These calculated values have been blurred a little, so none is exact.

The approximate r2SCAN+rVV10 with HSE06 band edges value of the n-SBH for MgF₂ (100) covered by Al (111) (remark: this method failed a lab check: a barrier's change between two metals on one substrate) is about 2.27 eV.
For a lithium–sulfur defect pair (Li_Zn–S_O) in wurtzite zinc oxide (remark: a level of Li_Zn(0) may be missing; Li_Zn probably holds its hole too weakly here), the association energy (positive means attraction) for neutral defects at the approximate HSE06 level of theory is about 0.73 eV.
For a system consisting of the InGaAs (In content 56.25%)–GaAsSb (Sb content 50%) heterointerface (substrate: In₀.₆₈₇₅Al₀.₃₁₂₅As(001)), the approximate HSE06 + SOC band offset VBM(In₀.₅₆₂₅Ga₀.₄₃₇₅As) − VBM(GaAs₀.₅Sb₀.₅) is -0.3 eV.
Turning to Sn incorporated on Al or In sites at the In₀.₅Al₀.₅As/InP(001) heterojunction interface (sheet concentration of 1.43×10¹⁴ atoms/cm²), the approximate r2SCAN partition energy in In₀.₅Al₀.₅As relative to InP amounts to -0.1 eV.
Result for a bilayer with ZrS₃ on top of GeI₂, approximate r2SCAN+rVV10 with HSE06 band edges level, band offset CBM(ZrS₃) − CBM(GeI₂): about -1.15 eV.
The approximate r2SCAN (Ansatz, on VASP's structure) value of the Φ_Bn shift for As for Si in plane 1 (site 3, with 6 Ti and 2 Si as neighbours) at a contact of amorphous Ti0.50Si0.50 on Si, sample 11 is 0.03 eV.
For the band offset VBM(ZnSnO₃) − VBM(Ga₂Se₃) of the ZnSnO₃ (112̄0)/Ga₂Se₃ (010) interface, approximate r2SCAN+rVV10 with HSE06 band edges yields about -2.11 eV.
Method: approximate HSE06; property: 2D migration barrier in the (0 0 1) plane; structure: Bᵢ migration in hexagonal lanthanum oxide (+3 charge state) (remark: The lowest form's or the saddle's largest moves, in the smaller cell and then in HSE06, add up to over 0.8 Å, so HSE06's value is less sure); value: about 1.57 eV.
The table lists the approximate HSE06 association energy (positive means attraction) for Al_Hf (q = 0) + Liᵢ (q = +1) → (Al_Hf–Liᵢ) (q = +1) for Al on Hf's site next to interstitial Li in monoclinic HfO2 (P21/c) as about 1.0 eV.
In the case of Bᵢ migration in rock-salt tantalum carbide, the energy barrier for three-dimensional migration from approximate r2SCAN is about 1.0 eV.
The value we adopt for the approximate r2SCAN+rVV10 with HSE06 band edges band offset CBM(MoSi₂N₄) − CBM(GeI₂) of a bilayer with MoSi₂N₄ on top of GeI₂ is about 0.2 eV.
Q: What is the approximate r2SCAN (Ansatz, on a learned potential's structure, mesh ang: 32) per-defect segregation energy for the Rh Σ19(116) GB with interstitial H (site 1) and S (site 3) plus substitutional H (expanded site) and P (compressed site)? A: about -0.7 eV.
Approximate r2SCAN with HSE06 band edges puts the n-SBH for a film of Sc₂Pt on 4H-SiC (0001̄) (remark: this method failed its lab check) at 1.6 eV.
